Surrogate-model predictions

At the ML-estimated r²SCAN+rVV10 level, Hf₅Ge₃ (101̄0) (P6₃/mcm) grown on TaB (001) (Cmcm) shows a work of separation of 5 J/m².
According to ML-estimated r²SCAN+rVV10, In (101) (I4/mmm) grown on ThP (100) (Fm3̄m) has a work of separation of 1.2 J/m².
At the ML-estimated r²SCAN+rVV10 level, Ag (111) (Fm3̄m) grown on YAg (110) (Pm3̄m) shows a work of separation of 2.3 J/m².
According to ML-estimated r²SCAN+rVV10, BaSiO₃ (001) (P2₁2₁2₁) grown on SiS₂ (100) (Ibam) has a work of separation of 0.2 J/m².
At the ML-estimated r²SCAN+rVV10 level, Pm-3m FeCo(110) on Fm-3m CoSi2(111) shows a work of separation of 4 J/m².
According to ML-estimated r²SCAN+rVV10, Im-3m Li(100) on Fm-3m RbBr(100) (remark: this method failed a lab check: work of separation) has a work of separation of 0.2 J/m².
According to ML-estimated r²SCAN+rVV10, Al (111) (Fm3̄m) grown on PbSb₂O₆ (101̄1) (P3̄1m) (remark: this method failed a lab check: work of separation) has a work of separation of 2.2 J/m².
According to ML-estimated r²SCAN+rVV10, ScAl₃ (100) (Pm3̄m) grown on BaTiO₃ (100) (Amm2) (remark: this method failed a lab check: work of separation) has a work of separation of 2.4 J/m².
At the ML-estimated r²SCAN+rVV10 level, Fm-3m Ag(100) on Pm-3m TiIr3(111) shows a work of separation of 2.9 J/m².
According to ML-estimated r²SCAN+rVV10, TiAl₃ (001) (I4/mmm) grown on Zn (0001) (P6₃/mmc) has a work of separation of 2.5 J/m².
According to ML-estimated r²SCAN+rVV10, Fm-3m Pb(100) on Pnma Ba3GeO(010) (remark: this method failed a lab check: work of separation) has a work of separation of 0.7 J/m².
At the ML-estimated r²SCAN+rVV10 level, BaCeO₃ (001) (Pnma) grown on CuI (110) (F4̄3m) shows a work of separation of 0.9 J/m².
At the ML-estimated r²SCAN+rVV10 level, Ibam Ti6Ge5(010) on P-3m1 CaMg2N2(0001) (remark: this method failed a lab check: work of separation) shows a work of separation of 1.9 J/m².
At the ML-estimated r²SCAN+rVV10 level, PtGe₂ (110) (Pnnm) grown on PtGe (101) (Pnma) shows a work of separation of 2 J/m².
According to ML-estimated r²SCAN+rVV10, SnSe₂ (0001) (P3̄m1) grown on RbBr (100) (Fm3̄m) has a work of separation of 0.2 J/m².
According to ML-estimated r²SCAN+rVV10, Ti (0001) (P6₃/mmc) grown on ScNi₂ (100) (Fd3̄m) has a work of separation of 4.2 J/m².
At the ML-estimated r²SCAN+rVV10 level, Fm-3m HfO2(111) on Pm-3m CsBr(110) shows a work of separation of 0.4 J/m².
At the ML-estimated r²SCAN+rVV10 level, RuO₂ (100) (P4₂/mnm) grown on GaP (110) (F4̄3m) (remark: this method failed a lab check: work of separation) shows a work of separation of 1.6 J/m².
According to ML-estimated r²SCAN+rVV10, ZnWO₄ (010) (P2/c) grown on MnF₂ (100) (P4₂/mnm) has a work of separation of 0.6 J/m².
At the ML-estimated r²SCAN+rVV10 level, Ba(110) on ZnO(11−20) (wurtzite structure) (remark: this method failed a lab check: a work of adhesion's change between two substrates) shows a work of separation of 1.5 J/m².
According to ML-estimated r²SCAN+rVV10, TiSi₂ (111) (Fddd) grown on TaN (101̄0) (P6̄2m) has a work of separation of 3.1 J/m².
According to ML-estimated r²SCAN+rVV10, Tc (0001) (P6₃/mmc) grown on NbGa₃ (101) (I4/mmm) has a work of separation of 4 J/m².
According to ML-estimated r²SCAN+rVV10, V₃Sn (111) (Pm3̄n) grown on Ir (111) (Fm3̄m) has a work of separation of 5.4 J/m².
At the ML-estimated r²SCAN+rVV10 level, CoAl (110) (Pm3̄m) grown on Ta₂B (001) (I4/mcm) shows a work of separation of 4.5 J/m².
According to ML-estimated r²SCAN+rVV10, Bi₃Se₄ (0001) (R3̄m) grown on Ti₃Al (0001) (P6₃/mmc) has a work of separation of 2.9 J/m².
At the ML-estimated r²SCAN+rVV10 level, Pd(001) on Sr-ended SrMoO3(001) (cubic perovskite structure) (remark: this method has passed no lab check, and failed one on pairs that react) shows a work of separation of 1.7 J/m².
According to ML-estimated r²SCAN+rVV10, ScB₂ (101̄1) (P6/mmm) grown on Cu₃Au (111) (Pm3̄m) has a work of separation of 3 J/m².
According to ML-estimated r²SCAN+rVV10, Cmcm ScGe2(021) on Pm-3m TbMg(100) has a work of separation of 2.7 J/m².
According to ML-estimated r²SCAN+rVV10, Mg (0001) (P6₃/mmc) grown on RuGa₂ (001) (Fddd) (remark: this method failed a lab check: work of separation) has a work of separation of 2.1 J/m².
According to ML-estimated r²SCAN+rVV10, Fd-3m CoAl2O4(100) on Pm-3m KZnF3(100) has a work of separation of 2.2 J/m².
According to ML-estimated r²SCAN+rVV10, La (111) (Fm3̄m) grown on Cr₃Si (100) (Pm3̄n) has a work of separation of 3.3 J/m².
According to ML-estimated r²SCAN+rVV10, P6/mmm NbAu2(10-10) on I-42m Ag2BaGeS4(110) (remark: this method failed a lab check: work of separation) has a work of separation of 2.2 J/m².